Machine-learning estimates for known or invented materials

formula & symmetry & system & functional & remark & result \\
\hline
Ba5MgRh2 & I4/mcm & - & ML-r2SCAN meta-GGA & - & plasma frequency 1.77 eV \\
CaPdZn2 & Cmcm & neutral palladium vacancy (VPd), palladium-rich environment & ML-r2SCAN meta-GGA & - & formation energy 1.84 eV \\
Rb8TePtO9 & P42mc & - & ML-r2SCAN meta-GGA & - & bulk modulus 37.4 GPa \\
CuAl3P2Se2 & Cm & - & ML-r2SCAN meta-GGA & - & formation energy -0.72 eV per atom \\
MnPdGa & P63/mmc & (10-11) surface & ML-r2SCAN meta-GGA & - & work function 4.26 eV \\
GaAs/Al0.4375Ga0.5625As heterojunction on Al0.1875Ga0.8125Sb(110) & - & - & ML-HSE06 + spin-orbit coupling & this method failed a lab check & hole barrier from the first layer into the second 0.21 eV \\
glassy La0.54Hf0.46O1.034N0.464 & - & - & ML-r²SCAN+rVV10 & a learned potential made the glass & Young's modulus 99 GPa \\
glassy Si40C55N5 (at.%, ρ = 2.439 g/cm³) & - & - & ML-r²SCAN+rVV10 & a learned potential made the glass & formation energy 0.33 eV/atom \\